- LaIn2Ag3S6 [P2_12_12_1]: ML-HSE06 predicted bandgap 1.89 eV
- Ag2Mg29HfO32 [Cmmm]: ML-HSE06 predicted bandgap 3.52 eV
- CdSnSe2 [I-42d]: ML-GW (G0W0@r2SCAN) predicted bandgap 1.32 eV
- Rb2MnP2S6 [P21/c]: ML-HSE06 predicted bandgap 3.61 eV
- Cu3UTe3I [R3m]: ML-HSE06 predicted bandgap 1.20 eV
- B2C18O4F12 [P2_1/c]: ML-HSE06 predicted bandgap 2.31 eV
- NaCaScBr6 [P-31c]: ML-HSE06 predicted bandgap 4.49 eV
- KLiB2C2 [P63/mmc]: ML-DD-r2SCANH predicted bandgap 1.43 eV